LaThCu5Sn2W6 (C2) by ML-r²SCAN -> formation energy 0.0 eV/atom
BaV2O6 (Pnma) by ML-r2SCAN+U -> formation energy -2.7 eV/atom
CSi2Y4 (No. 12) by ML-r²SCAN -> formation energy -0.7 eV/atom
Ta8Pt (I4/mmm) by ML-r²SCAN -> formation energy -0.2 eV/atom